monoclinic SrSc₂Hf₄S₁₂ in C2/m | ML-G0W0 with spin-orbit coupling | predicted band gap Eg: 2.8 eV
Fr5NbO4F2 in Amm2 | ML-DFT-HSE06 | predicted band gap Eg: 4.4 eV
triclinic Y₂As₄O₉ in P1̄ | ML-DFT-HSE06 | predicted band gap Eg: 4.5 eV
trigonal PbAl₂Ge₂O₈ in P3̄ | ML-DFT-HSE06 | predicted band gap Eg: 5.2 eV
LiReO4 in Cmc21 | ML-PBE0 | predicted band gap Eg: 6.0 eV
AsPtC8S2N3Cl16 in P-1 | ML-DFT-HSE06 | predicted band gap Eg: 2.7 eV
hexagonal TlCuSc₂O₄ in P6̄m2 | ML-DFT-HSE06 | predicted band gap Eg: 2.6 eV
rhombohedral TbAlS₃ in R3m | ML-DFT-HSE06 (remark: 4f levels left out) | predicted band gap Eg: 2.5 eV
tetragonal BaHg₄F₁₀ in I4/m | ML-DFT-HSE06 | predicted band gap Eg: 3.5 eV
TiVO4 in P2/c | ML-DFT-HSE06 | predicted band gap Eg: 2.3 eV
tetragonal Ti₄O₃N₂ in P4/nmm | ML-DFT-HSE06 | predicted band gap Eg: 0.0 eV
monoclinic CuMoO₃ in P2₁/m | ML-DFT-HSE06 | predicted band gap Eg: 0.8 eV
Bi3TaO7 in Cmcm | ML-DFT-HSE06 | predicted band gap Eg: 3.2 eV
triclinic La₁₇H₁₅N₃SeS in P1̄ | ML-DFT-HSE06 | predicted band gap Eg: 0.0 eV
monoclinic Ho₅Lu₅Bi₂Te₁₀ in C2/m | ML-DFT-HSE06 (remark: 4f levels left out) | predicted band gap Eg: 0.0 eV
orthorhombic SmHP₄O₁₂ in Pna2₁ | ML-DFT-HSE06 (remark: 4f levels left out) | predicted band gap Eg: 7.8 eV